Estimates for ideal, clean interfaces

P-6m2 MoC(11-20) on P21/c Pt5Se4(001) by estimated r2SCAN+rVV10 → work of separation 2.27 J/m²
Zr2InN (0001) (P6_3/mmc) on ZnO (0001)A (P6_3mc) by estimated r2SCAN+rVV10 (remark: this method failed a lab check: work of separation) → work of separation 4.02 J/m²